Values estimated by a neural network for possibly hypothetical materials (not first-principles results)

With ML-DD-r2SCANH with spin-orbit coupling, we obtain for MnHC2O3 (P21/c) an estimated VBM–CBM gap of 4.34 eV. Calculations on Ra2SrIrO6 (radium strontium iridium oxide) (Fm-3m) with ML-HSE06 yield an estimated VBM–CBM gap of 1.77 eV. With ML-HSE06, we obtain for YbSbO4 (I41/amd) an estimated VBM–CBM gap of 4.57 eV. With ML-HSE06, we obtain for Zn3FeO4 (zinc iron oxide) (Pmmm) an estimated VBM–CBM gap of 1.09 eV. With ML-GW (G0W0 from HSE06), we obtain for BaPdO3 (barium palladium oxide) (P63mc) an estimated VBM–CBM gap of 4.02 eV. Calculations on Ag3TlF6 (silver thallium fluoride) (P31c) with ML-HSE06 yield an estimated VBM–CBM gap of 1.57 eV. With ML-HSE06, we obtain for Sr2SCl2 (P-3m1) an estimated VBM–CBM gap of 4.87 eV. With ML-HSE06 with spin-orbit coupling, we obtain for Hg3Ga6In2MgTe12 (Pmn21) an estimated VBM–CBM gap of 0.57 eV. Calculations on Rb2WBr6 (rubidium tungsten bromide) (C2/m) with ML-HSE06 yield an estimated VBM–CBM gap of 1.19 eV. Calculations on EuAs2O6 (P-31m) with ML-HSE06 yield an estimated VBM–CBM gap of 1.37 eV. With ML-DD-RSH-CAM with spin-orbit coupling, we obtain for KCu3Se2 (C2/m) an estimated VBM–CBM gap of 1.63 eV. With ML-HSE06, we obtain for Fe3Co5O12 (R3) an estimated VBM–CBM gap of 2.95 eV. Calculations on KTc12Br25 (potassium technetium bromide) (P-1) with ML-HSE06 yield an estimated VBM–CBM gap of 1.68 eV. Calculations on RbCs15Bi8Cl40 (P1) with ML-HSEsol yield an estimated VBM–CBM gap of 4.15 eV. Calculations on Ag3TiN (silver titanium nitride) (Cmcm) with ML-HSE06 yield an estimated VBM–CBM gap of 0.00 eV. With ML-HSE06, we obtain for ZnScHoO4 (Cmcm) (remark: 4f levels left out) an estimated VBM–CBM gap of 4.24 eV. Calculations on K2Cu3ZrF12 (potassium copper zirconium fluoride) (R-3m) with ML-HSE06 yield an estimated VBM–CBM gap of 4.87 eV. Calculations on KSnBr3 (potassium tin bromide) (Pnma) with ML-HSE06 yield an estimated VBM–CBM gap of 2.94 eV. Calculations on In2ZnNb4Sr4B2O21 (Pba2) with ML-HSE06 yield an estimated VBM–CBM gap of 4.52 eV. With ML-HSE06, we obtain for Li3CrF6 (lithium chromium fluoride) (P21/c) an estimated VBM–CBM gap of 5.96 eV. With ML-HSE06, we obtain for MgTm2B2O6 (P-1) (remark: 4f levels left out) an estimated VBM–CBM gap of 3.34 eV. With ML-G0W0 with spin-orbit coupling, we obtain for LaSiTa3O11 (C2) an estimated VBM–CBM gap of 5.25 eV. Calculations on KAlCr2O8 (potassium aluminum chromium oxide) (P-3m1) with ML-HSE06 yield an estimated VBM–CBM gap of 3.79 eV. With ML-HSE06, we obtain for Li5HfV4O11 (lithium hafnium vanadium oxide) (P21/c) an estimated VBM–CBM gap of 1.80 eV.